According to ML-r2SCAN, BiLa6Te5 [C2/m, No. 12] has a predicted band gap of 0.0 eV.

At the ML-HSE06 level, LuIn2Co2Sb2AsO16 [R3, No. 146] shows an electronic permittivity of 5.0.

According to ML-r2SCAN+rVV10, a film of Td-TaIrTe4(001) on cubic V3Si(100) (remark: this method failed a lab check) has a work of separation of 1.6 J/m².

According to ML-r2SCAN, a-HfO2 with a crystalline ZrAlN2 metal gate (remark: a learned potential made the glass) has a unrelaxed work of separation of 3.0 J/m².

At the ML-r2SCAN level, TaV6Sn6 [P6/mmm, No. 191] shows a bulk modulus of 133 GPa.

According to ML-r2SCAN, a-Al2O3 with an Al3Ti metal gate (remark: a learned potential made the glass) has a unrelaxed work of separation of 1.5 J/m².

According to ML-r2SCAN+rVV10, non-crystalline Si21Te28Se51 (at.%) (remark: a learned potential made the glass) has a formation energy of -0.2 eV/atom.

According to ML-r2SCAN, tantalum in gold at 600 K has a free energy of segregation to grain boundaries of -0.2 eV.

At the ML-r2SCAN+rVV10 level, a film of orthorhombic GdAlO3(100) on cubic Ge(111) (remark: this method failed a lab check) shows a work of separation of 1.2 J/m².

According to ML-r2SCAN, CaLa4ScCuC [P4/mmm, No. 123] has an energy of formation of -0.1 eV per atom.

According to ML-r2SCAN, WSi35C36 [P3m1] has a bulk modulus of 228 GPa.

According to ML-r2SCAN with hybrid band edges, an a-Si0.6Ba0.4O1.6/Si stack (remark: a learned potential made the glass; this method failed a lab check) has an electron barrier of 2.1 eV.